{"formula": "Rb4NpO6", "sg": "R-3c", "xc": "ML-DFT-HSE06", "estimated band gap [eV]": 2.98}
{"formula": "cubic Li6SnBr8", "sg": "Fm-3m", "xc": "ML-DFT-HSE06", "estimated band gap [eV]": 3.64}
{"formula": "monoclinic ZnCu2Al3O6", "sg": "C2/m", "xc": "ML-DFT-HSE06", "estimated band gap [eV]": 0.07}
{"formula": "LaY14Sc", "sg": "P4/mmm", "xc": "ML-DFT-HSE06", "estimated band gap [eV]": 0.00}
{"formula": "rhombohedral Ca2MgV2O8", "sg": "R-3m", "xc": "ML-DFT-HSE06", "estimated band gap [eV]": 5.01}
{"formula": "monoclinic C12H12AgNO3S", "sg": "P21", "xc": "ML-DFT-HSE06", "estimated band gap [eV]": 4.17}
{"formula": "cubic Rh3SnC", "sg": "Pm-3m", "xc": "ML-DFT-HSE06", "estimated band gap [eV]": 0.00}
{"formula": "triclinic Nd3Al4InTe3As6", "sg": "P-1", "xc": "ML-G0W0 with spin-orbit coupling", "remark": "4f levels left out", "estimated band gap [eV]": 1.28}
{"formula": "CuGa2C2", "sg": "P-3m1", "xc": "ML-HSE06 with spin-orbit coupling", "estimated band gap [eV]": 0.00}
{"formula": "triclinic Li24CoN7O28", "sg": "P1", "xc": "ML-DFT-HSE06", "estimated band gap [eV]": 3.01}
{"formula": "triclinic LiGdP2S6", "sg": "P-1", "xc": "ML-DFT-HSE06", "estimated band gap [eV]": 3.41}
{"formula": "Cs2Gd2SeTe3", "sg": "P3m1", "xc": "ML-DFT-HSE06", "estimated band gap [eV]": 1.95}
{"formula": "monoclinic Mg15Cr2Ga3N17", "sg": "Cm", "xc": "ML-DFT-HSE06", "estimated band gap [eV]": 2.10}
{"formula": "rhombohedral Ca9Ti2SnO15", "sg": "R3m", "xc": "ML-DFT-HSE06", "estimated band gap [eV]": 4.63}
{"formula": "monoclinic Rb4MnBr7", "sg": "C2/m", "xc": "ML-DFT-HSE06", "estimated band gap [eV]": 1.09}
{"formula": "monoclinic BaMgGeS4", "sg": "P21/m", "xc": "ML-DFT-HSE06", "estimated band gap [eV]": 3.25}
{"formula": "orthorhombic Hf3Ir2ZnInSb2", "sg": "Imm2", "xc": "ML-DFT-HSE06", "estimated band gap [eV]": 0.16}
{"formula": "monoclinic ordered Sr0.75Ba0.25PO4", "sg": "Pm", "xc": "ML-DFT-HSE06", "estimated band gap [eV]": 4.31}
{"formula": "monoclinic K2TiH2N4O10", "sg": "C2/m", "xc": "ML-GW (G0W0@r2SCAN)", "estimated band gap [eV]": 5.80}
{"formula": "orthorhombic PN2H", "sg": "I212121", "xc": "ML-DFT-HSE06", "estimated band gap [eV]": 6.04}
{"formula": "orthorhombic Nb5Ga13", "sg": "Cmmm", "xc": "ML-DFT-HSE06", "estimated band gap [eV]": 0.00}
{"formula": "orthorhombic Ba4NiPd3S11", "sg": "Pnma", "xc": "ML-HSE06 with spin-orbit coupling", "estimated band gap [eV]": 1.49}
{"formula": "monoclinic Ag2HgGeTe3Se", "sg": "Cm", "xc": "ML-HSE06+D3", "estimated band gap [eV]": 0.49}
{"formula": "tetragonal NaPaN2", "sg": "I41/amd", "xc": "ML-DFT-HSE06", "estimated band gap [eV]": 3.04}